formula; symmetry; case; functional; surface energy γ [J m-2]
hexagonal Co3Be; P6_3/mmc; (10-10) surface; ML-r2SCAN; 2.21
monoclinic Sb4O7Se; P2_1/c; (100) surface; ML-r2SCAN+rVV10; 0.23
LuInO3; P63/mmc; (10-11) surface; ML-r2SCAN; 1.34
hexagonal CaGeSeO6; P-6c2; (0001) surface; ML-r2SCAN; 1.03